Surrogate-model predictions for real and hypothetical materials.

* cubic TiC(100) on top of tetragonal SnO₂(100): ML-r2SCAN+rVV10 with HSE06 band edges (remark: this method failed a lab check) electron barrier -0.1 eV
* Ba2InSb2F (P42/mcm), (100) surface: ML-r2SCAN+rVV10 ionization energy 3.8 eV
* cubic ScSb(100) on top of tetragonal BiOBr(001), fit 2: ML-r2SCAN+rVV10 with HSE06 band edges (remark: this method failed a lab check) electron barrier -0.4 eV
* ZnCu₂GeS₄ (I-42m, tetragonal), N_S defect: ML-HSE06 (remark: further charges may be stable) transition level above valence band (0/-1) 0.5 eV
* Al₃GaZn₃ (P6₃/m, hexagonal), (10-10) face: ML-r2SCAN adsorption energy of H2O by r2SCAN -0.4 eV
* Sc3PtSi3 (Pnma), (410) surface: ML-RPBE adsorption energy of COOH by RPBE -1.7 eV
* P-3m1 La2O3(01-11) on F-43m CdSe(110): ML-r2SCAN+rVV10 (remark: this method failed a lab check) work of separation 0.7 J/m²
* Be₂Na₂Si₃O₉ (Pnma, orthorhombic): ML-HSE06 with spin-orbit coupling where it matters, over all directions electron effective mass 0.5 electron masses
* Ta₂CrGaO₈ (Cmm2, orthorhombic), (1 1 2) face: ML-r2SCAN ionization energy 6.5 eV
* Hf₀.₇₇Ti₀.₁₇La₀.₀₆O₁.₉₇ glass: ML-r2SCAN+rVV10 (remark: a learned potential made the glass) formation energy -3.7 eV/atom
* Ti₅Si₃C (P6₃/mcm, hexagonal): ML-r2SCAN phonon-limited resistivity at 300 K 65 μΩ cm
* Ba₅S₁₀As₂ (P42₁2, tetragonal), (1 0 0) face: ML-r2SCAN ionization energy 4.7 eV